Output of a DFT surrogate for materials that may not exist (not calculations).

With ML-r2SCAN, we obtain for Cu2TmF8 (C2/m) a formation energy per atom including spin-orbit coupling of -2.66 eV per atom.